# Predictions of a model fitted to DFT for known or invented materials (not calculations)

ML-r2SCAN+rVV10 run on YSi₂(001) [I4₁/amd]/BaTiO₃(100) [P4mm] interface (remark: this method failed a lab check) finished: work of separation (WoS) = 1.56 J/m^2
ML-r2SCAN+rVV10 run on P63/mmc Ru(10-10) on I-42d ZnSnSb2(110) (remark: this method failed a lab check) finished: work of separation (WoS) = 2.93 J/m^2
ML-r2SCAN+rVV10 run on Y₂O₃(110) [Ia-3]/TaO₂(100) [P4₂/mnm] interface (remark: this method failed a lab check) finished: work of separation (WoS) = 1.52 J/m^2
ML-r2SCAN+rVV10 run on SrO(100) [Fm-3m]/BaSnO₃(100) [Pm-3m] interface (remark: this method failed a lab check) finished: work of separation (WoS) = 1.58 J/m^2
ML-r2SCAN+rVV10 run on YSi₂(10-10) [P6/mmm]/Th₃N₄(0001) [R-3m] interface (remark: this method failed a lab check) finished: work of separation (WoS) = 1.32 J/m^2
ML-r2SCAN+rVV10 run on Ba₄As₂O(001) [I4/mmm]/Cu₂SnS₃(010) [Cc] interface (remark: this method failed a lab check) finished: work of separation (WoS) = 1.08 J/m^2
ML-r2SCAN+rVV10 run on Mo(111) [Im-3m]/RbPrSe₂(0001) [R-3m] interface (remark: this method failed a lab check) finished: work of separation (WoS) = 0.32 J/m^2
ML-r2SCAN+rVV10 run on IrGe(011) [Pnma]/AlSb(110) [F-43m] interface (remark: this method failed a lab check) finished: work of separation (WoS) = 1.55 J/m^2
ML-r2SCAN+rVV10 run on Fm-3m Pb(110) on I41/a CaWO4(001) (remark: this method failed a lab check) finished: work of separation (WoS) = 0.31 J/m^2
ML-r2SCAN+rVV10 run on Pa-3 SrN2O6(110) on F-43m ZnS(110) (remark: this method failed a lab check) finished: work of separation (WoS) = 0.32 J/m^2
ML-r2SCAN+rVV10 run on HfZrO₄(101) [P-1] [baddeleyite (-101)]/Co₂FeAl(110) [Fm-3m] interface (remark: this method failed a lab check) finished: work of separation (WoS) = 1.77 J/m^2
ML-r2SCAN+rVV10 run on Pd₃Sn(111) [Pm-3m]/HgCdTe₂(100) [P-4m2] [zincblende (110)] interface (remark: this method failed a lab check) finished: work of separation (WoS) = 1.26 J/m^2